Estimated by a model fitted to DFT

Task: estimate the estimated r2SCAN+rVV10 result for P213 RuSi(100) on P2/c ZnWO4(010).
Answer: work of separation 1.24 J/m^2

Q: What does estimated r2SCAN+rVV10 give for LaRh2(110) (Fd-3m) with a Nb(100) (Im-3m) overlayer?
A: The work of separation is 4.21 J/m^2.

Task: estimate the estimated r2SCAN+rVV10 result for ZnSnSb2(100) (I-42d) with a Hf(10-11) (P6_3/mmc) overlayer (remark: this method failed a lab check: work of separation).
Answer: work of separation 2.28 J/m^2

Q: What does estimated r2SCAN+rVV10 give for CuPd(110) on HfSiO4(100) (zircon structure) (remark: this method failed a lab check: a work of adhesion's change between two substrates)?
A: The work of separation is 1.02 J/m^2.

Q: What does estimated r2SCAN+rVV10 give for Ir2Si(001) (Pnma) with a Fe(100) (Im-3m) overlayer?
A: The work of separation is 3.78 J/m^2.

Task: estimate the estimated r2SCAN+rVV10 result for RuAl(110) (Pm-3m) with a TmMg(100) (Pm-3m) overlayer.
Answer: work of separation 3.44 J/m^2

Task: estimate the estimated r2SCAN+rVV10 result for ZnO2H2(001) (P2_12_12_1) with a TiSi(210) (Pnma) overlayer (remark: this method failed a lab check: work of separation).
Answer: work of separation 1.53 J/m^2

Task: estimate the estimated r2SCAN+rVV10 result for Pm-3m RuAl(110) on C2/m Ga2O3(100) (remark: this method failed a lab check: work of separation).
Answer: work of separation 1.15 J/m^2

Task: estimate the estimated r2SCAN+rVV10 result for MnF2(100) (P4_2/mnm) with a LiF(100) (Fm-3m) overlayer.
Answer: work of separation 0.45 J/m^2

Q: What does estimated r2SCAN+rVV10 give for NbIr3(111) (Pm-3m) with an ErMg(111) (Pm-3m) overlayer?
A: The work of separation is 3.99 J/m^2.

Task: estimate the estimated r2SCAN+rVV10 result for Mo5Si3(101) (I4/mcm) with a TiAl3(112) (I4/mmm) overlayer.
Answer: work of separation 3.78 J/m^2

Task: estimate the estimated r2SCAN+rVV10 result for P6/mmm AlB2(10-11) on Fm-3m CsF(100) (remark: this method failed a lab check: work of separation).
Answer: work of separation 0.7 J/m^2

Task: estimate the estimated r2SCAN+rVV10 result for MgGeP2(001) (I-42d) with a CoO(100) (Fm-3m) overlayer.
Answer: work of separation 0.72 J/m^2

Task: estimate the estimated r2SCAN+rVV10 result for LaTaO4(001) (P2_1/c) with a HfGeTe4(010) (Cmc2_1) overlayer.
Answer: work of separation 0.29 J/m^2

Task: estimate the estimated r2SCAN+rVV10 result for Fd-3m YNi2(110) on F-43m NiMnSb(111).
Answer: work of separation 3.55 J/m^2

Q: What does estimated r2SCAN+rVV10 give for Cd(10-10) (P6_3/mmc) with an YGe(010) (Cmcm) overlayer?
A: The work of separation is 1.57 J/m^2.

Task: estimate the estimated r2SCAN+rVV10 result for P63/mmc Cd(0001) on P6/mmm VB2(10-11).
Answer: work of separation 1.48 J/m^2

Task: estimate the estimated r2SCAN+rVV10 result for Pm-3m ErMg(100) on Pm-3m Ti3AlC(100).
Answer: work of separation 2.63 J/m^2

Q: What does estimated r2SCAN+rVV10 give for LaPb3(111) (Pm-3m) with a PdTe(0001) (P6_3/mmc) overlayer?
A: The work of separation is 1.91 J/m^2.

Q: What does estimated r2SCAN+rVV10 give for ThO2(110) (Fm-3m) with a GaN(11-20) (P6_3mc) overlayer?
A: The work of separation is 1.32 J/m^2.

Task: estimate the estimated r2SCAN+rVV10 result for Pm-3m MgPd(100) on P4/mmm SrNb4O6(001).
Answer: work of separation 1.42 J/m^2

Task: estimate the estimated r2SCAN+rVV10 result for I4/mmm TaNi2(110) on P-6m2 ZrTe(11-20).
Answer: work of separation 2.47 J/m^2

Q: What does estimated r2SCAN+rVV10 give for CaZnF4(112) (I4_1/a) with an YH2(111) (Fm-3m) overlayer (remark: this method failed a lab check: work of separation)?
A: The work of separation is 1.51 J/m^2.

Q: What does estimated r2SCAN+rVV10 give for GaN(0001)A (P6_3mc) with a LaPt2(111) (Fd-3m) overlayer (remark: this method failed a lab check: work of separation)?
A: The work of separation is 3.49 J/m^2.

Q: What does estimated r2SCAN+rVV10 give for Rh2S3(100) (Pbcn) with a SrS2(001) (I4/mcm) overlayer?
A: The work of separation is 1.21 J/m^2.

Q: What does estimated r2SCAN+rVV10 give for MgO(100) (Fm-3m) with a ScS(100) (Fm-3m) overlayer (remark: this method failed a lab check: work of separation)?
A: The work of separation is 0.4 J/m^2.

Q: What does estimated r2SCAN+rVV10 give for LaOF(101) (P4/nmm) with a CsS(101) (Immm) overlayer?
A: The work of separation is 0.28 J/m^2.

Task: estimate the estimated r2SCAN+rVV10 result for SrSi6N8(100) (Imm2) with an In(110) (I4/mmm) overlayer (remark: this method failed a lab check: work of separation).
Answer: work of separation 1.54 J/m^2

Q: What does estimated r2SCAN+rVV10 give for VIr3(110) (Pm-3m) with a MoC(10-10) (P-6m2) overlayer?
A: The work of separation is 5.41 J/m^2.

Task: estimate the estimated r2SCAN+rVV10 result for Ta2AlC(0001) (P6_3/mmc) with a Ni3Sn4(100) (C2/m) overlayer.
Answer: work of separation 3.91 J/m^2

Q: What does estimated r2SCAN+rVV10 give for P63/mmc La(0001) on Pmmn Cu3Ge(001)?
A: The work of separation is 2.57 J/m^2.

Q: What does estimated r2SCAN+rVV10 give for R-3m UO2F2(0001) on F-43m InAs(111)A?
A: The work of separation is 0.48 J/m^2.